A fitted model's guesses for materials that may not exist.

| compound | space group | functional | remark | result |
|---|---|---|---|---|
| EuPtIn | Pnma, #62 | ML-DFT-r2SCAN | without LO-TO splitting | top optical phonon 161 cm⁻¹ |
| Pb₂HfS₄(001) [I4/mmm] covered by SrS(100) | - | ML-r2SCAN+rVV10 with HSE06 band edges | - | valence offset (film less substrate) -0.88 eV |